formula; space group; method; Fröhlich electron-phonon coupling parameter for holes
Cs2SrV2O7; C2/c; ML-r2SCAN; 12.1